Values estimated by a neural network for real and hypothetical materials (not simulated directly).

Calculations on triclinic gallium orthotantalate (GaTaO4) (P-1) with ML-r2SCAN yield a K0 of 189 GPa. With ML-HSE06 with spin–orbit coupling, we obtain for In0.5Al0.5P/Hg0.1875Zn0.5625Mg0.25S on Ge(110) (remark: this method failed a lab check) a band offset VBM(In0.5Al0.5P) − VBM(Hg0.1875Zn0.5625Mg0.25S) of 0.8 eV. With ML-r2SCAN, we obtain for SrHfIn3Br6Cl9 (Cm) an estimated electronic band gap of 3.3 eV. With ML-r2SCAN, we obtain for triclinic C24H26O6S2 (P-1) a high-frequency dielectric constant ε∞ of 2.9. Calculations on the In0.1875Ga0.8125As0.5P0.5/InxAl1−xAs (x = 0.25) heterojunction, pseudomorphic on InP(001) with ML-HSE06 with spin–orbit coupling (remark: this method failed a lab check) yield a band offset CBM(In0.25Al0.75As) − CBM(In0.1875Ga0.8125As0.5P0.5) of 0.5 eV. With ML-r2SCAN, we obtain for In and Y on each other's sites in YNi2In (Fm-3m) (charge: 0) a defect formation energy E_form of a closely spaced antisite pair of 1.3 eV. With ML-r2SCAN+rVV10 with HSE06 band edges, we obtain for the tetragonal Nd2O2Te(103)/monoclinic As2Se3(010) heterojunction (remark: 4f levels left out) a band offset VBM(Nd2O2Te) − VBM(As2Se3) of 0.9 eV. Calculations on rhombohedral K4RaU3O12 (R-3m) with ML-r2SCAN (remark: without LO-TO splitting) yield a top zone-centre optical mode of 790 cm^-1. Calculations on Zn vacancy hopping in monoclinic Cu5ZnGe (C2/c) (path: the easiest) with ML-r2SCAN on a learned potential's paths yield a barrier height for migration of 0.8 eV. With ML-HSE06, we obtain for trigonal K4Mg4ZrIn2Cl18 (P3m1) an estimated electronic band gap of 3.3 eV. With ML-r2SCAN with HSE06 band edges, we obtain for the interface between Pt and AlGaN2(0001) (remark: this method failed a lab check) an n-type Schottky barrier of 2.5 eV. With ML-r2SCAN+rVV10 with HSE06 band edges, we obtain for P213 RuSi(110) on I-42d AgAlSe2(110) a band offset VBM(RuSi) − VBM(AgAlSe2) of 1.2 eV. Calculations on rhombohedral copper(II) metasilicate (CuSiO3) (R3) with ML-r2SCAN+U yield a rigidity modulus of 35 GPa. Calculations on the (001) facet of tetragonal NiTi2O4 (P4122) with ML-r2SCAN+U yield a surface energy per unit area of 1.3 J/m². With ML-r2SCAN, we obtain for the (10-10) facet of trigonal Y3AlNi16Au2 (P-31m) a surface energy per unit area of 1.9 J/m². Calculations on tetragonal Zr2CN (P4/mmm) with ML-r2SCAN yield a room-temperature resistivity of 14 uOhm cm. Calculations on the (0001) facet of rhombohedral KNaGa2Cl8 (R-3) with ML-r2SCAN+rVV10 yield a surface energy per unit area of 0.1 J/m². Calculations on the interface between VIr3 and InAlP2(001) with ML-r2SCAN yield an energy per unit interface area of 0.8 J/m². With ML-r2SCAN, we obtain for orthorhombic Zr3CoW2 (Pmma) a K0 of 153 GPa. With ML-RPBE, we obtain for the (10-10) surface of Sc7Pd3H5 (P63mc) a RPBE adsorption energy of H of -0.8 eV. With ML-r2SCAN, we obtain for Nb0.48Si0.31Ba0.21O2.03 glass (remark: a learned potential made the glass) a zero-frequency dielectric constant of 13. With ML-r2SCAN, we obtain for SrCa3Ti2Ga4O14 (P-1) a high-frequency dielectric constant ε∞ of 3.9. With ML-r2SCAN, we obtain for La3Ag4Sb2 (P-6m2) a K0 of 66 GPa. Calculations on hexagonal Y7ReSi16Ni7 (P-6) with ML-r2SCAN yield a rigidity modulus of 75 GPa.